Compound; Symmetry; Theory; R2SCAN gap with the coupling [eV]
Ti2Sb2O7; Cmcm; ML-r²SCAN+SOC; 2.38
ordered Cs0.5K1.5AgP; Pm, No. 6; ML-r²SCAN+SOC; 1.31
Sr2GaSiP; P21/m, No. 11; ML-r²SCAN+SOC; 0.19
Tl4PdI6; Pbam, No. 55; ML-r²SCAN+SOC; 0.73
AgPdTlF6; P42nm, No. 102; ML-r²SCAN+SOC; 0.65
Sr3Sb3N7; P4322, No. 95; ML-r²SCAN+SOC; 1.45
RbTlW2O8; P-3m1; ML-r²SCAN+SOC; 3.97
SnBi3AgS6; Pmc21, No. 26; ML-r²SCAN+SOC; 0.58
NaTlCd2O4; I4/mmm, No. 139; ML-r²SCAN+SOC; 0.15
Sr4Bi3F17; P1, No. 1; ML-r²SCAN+SOC; 4.66
MnBe2S3; Imm2; ML-r²SCAN+SOC; 2.28
C24H12La2N4O4; P-1, No. 2; ML-r²SCAN+SOC; 2.13
Ge2C2S6; P213, No. 198; ML-r²SCAN+SOC; 2.81
Li2CdBr4; Pnma, No. 62; ML-r²SCAN+SOC; 3.79
TlW2BrO6; Cc, No. 9; ML-r²SCAN+SOC; 2.09
Fr2CsCa3Al3F18; R-3m; ML-r²SCAN+SOC; 7.80
Ba3Sb4Se9; P4/m, No. 83; ML-r²SCAN+SOC; 1.15
Na2Zn21Cd8Te2Se28; C2, No. 5; ML-r²SCAN+SOC; 1.28
C16H14F2Cu2Os2O2; P21/c, No. 14; ML-r²SCAN+SOC; 1.63
Mg3Sn2O7; Cmcm, No. 63; ML-r²SCAN+SOC; 3.06
Ba2SrPd12O27; C2, No. 5; ML-r²SCAN+SOC; 0.78
Ca3Zr2TiO9; P3m1; ML-r²SCAN+SOC; 3.49
SrZnZr2N4; P21/c, No. 14; ML-r²SCAN+SOC; 1.37
ScFeBr6; C2, No. 5; ML-r²SCAN+SOC; 1.42
Cu2ZnSiSe3S; Cm, No. 8; ML-r²SCAN+SOC; 1.01
Sr2BiNbO6; C2/m, No. 12; ML-r²SCAN+SOC; 2.01
TlZnAlF6; P2/c, No. 13; ML-r²SCAN+SOC; 5.19
BScO3; Pnma; ML-r²SCAN+SOC; 4.83
Cs4Ce3ThAg4Cl24; F-43m, No. 216; ML-r²SCAN+SOC; 0.69
Cs2SnBrK3; I4cm, No. 108; ML-r²SCAN+SOC; 0.40
ScRhCl6; C2, No. 5; ML-r²SCAN+SOC; 2.07
C10H10CeN11; Cmc21, No. 36; ML-r²SCAN+SOC; 1.06